According to ML-r²SCAN+rVV10, amorphous C56B37N7 (2.802 g/cm3) (remark: a learned potential made the glass) has a formation energy relative to the pure elements of 0.31 eV atom⁻¹.
At the ML model of a learned potential level, amorphous As37Te5S58 shows a ρ_mass of 3.13 g cm⁻³.
At the ML-r²SCAN level, ZnS (001) with an Au5Sn overlayer shows an interface energy E_int of 0.51 J/m2.
According to ML-r²SCAN+rVV10, P63/mmc Ru (0001) with an Immm Na2PtO2 (001) overlayer (remark: this method failed a lab check) has a W_sep of 0.93 J/m2.
According to an ML model of a dielectric-dependent hybrid + spin-orbit coupling, the BiLu0.5Al0.5O3/Pb0.5Sr0.5ZrO3 heterojunction on NdGaO3(001) (remark: this method failed a lab check) has a conduction band offset ΔEc (positive if lower in BiAl0.5Lu0.5O3) of 0.96 eV.
At the ML-r²SCAN level, LaGeH in Cmcm shows a bulk modulus B of 70 GPa.
At the ML-r²SCAN level, a (100)-oriented surface of WAl2 in Pnma, orthorhombic shows a work function of 4.43 eV.
At the ML-r²SCAN+rVV10 level, the (0001) surface of Zn13InAsS13 in R3 shows an ionisation energy of 5.80 eV.
At the ML-r²SCAN level, Na3ScBr6 in P21/c, monoclinic shows a static relative permittivity of 9.4.
According to an ML model of the study of adsorption in HSE06 (starting from r²SCAN's structures), a (01-18)-oriented surface of Hf4GeN3 in R-3m, rhombohedral has an Ead of O using HSE06 of -1.64 eV.
According to ML-HSE06, CuSbSiAs3 in Cc, monoclinic has an estimated bandgap energy of 0.04 eV.
According to ML-r²SCAN, CaSc3Al12Ir8 in Cmcm, orthorhombic has a bulk modulus B of 151 GPa.
According to an ML model of a dielectric-dependent hybrid + spin-orbit coupling, the β-In0.5Al1.5O3/β-Al0.75In0.5Ga0.75O3 heterojunction on β-Al1.25In0.25Ga0.5O3(−201) (remark: this method failed a lab check) has a valence band offset ΔEv (positive if lower in β-Al0.75In0.5Ga0.75O3) of -0.35 eV.
According to ML-r²SCAN, the Zr impurity in Ti at T = 700 K has an intergranular segregation free energy of -0.16 eV.
At the ML-r²SCAN level, Mn4Ga2IrW3 in Pmmn, orthorhombic shows a plasma energy ħω_p of 2.45 eV.
According to ML-HSE06, TiW(ZnF4)3 in R3c has a high-frequency dielectric constant ε∞ of 2.46.
According to ML-r²SCAN, the (10-1) surface of CsLi(NO3)2 in P21 has an ionisation energy of 6.52 eV.
According to ML-r²SCAN, amorphous Al37Zr32Ta31 oxide (remark: a learned potential made the glass) has a static dielectric constant of 16.3.
According to ML-r²SCAN+rVV10, BaTlBr2Cl in Fm-3m, cubic has a hole eff. mass of 1.15 m_e.
According to ML-r²SCAN+rVV10 with HSE06 band edges, P4/nmm NdSF (001) grown on P212121 As2O5 (100) (remark: 4f levels left out) has a valence band offset ΔEv (positive if lower in As2O5) of 2.36 eV.
At the ML-r²SCAN+rVV10 level, SnTeO4 in P21, monoclinic shows an electron effective mass of 0.88 m_e.
At the ML-r²SCAN level, a (11-2)-oriented surface of Hf15Ta15C32 in P1, triclinic shows a work function of 3.64 eV.
According to ML-r²SCAN+rVV10, the Nb-terminated Nb2AlC (0001) (211 MAX structure)–Fe (110) interface (remark: this method failed a lab check) has a W_sep of 5.06 J/m2.
According to ML-HSE06, amorphous Si0.89Al0.11O1.32N0.417 (remark: a learned potential made the glass) has an estimated band gap (tail states included) of 4.97 eV.